# Machine-learning estimates for known or invented materials

ML-r²SCAN+rVV10 with HSE06 band edges run on hexagonal MoS2 (0001)/cubic BaSnO3 (100) finished: conduction band offset Ec(film) − Ec(substrate) = -0.29 eV